Surrogate-model predictions

At the ML-estimated HSE06 level, copper on the hafnium site next to substitutional yttrium on the hafnium sublattice in monoclinic HfO2 shows a binding energy of the neutral pair of 1.12 eV.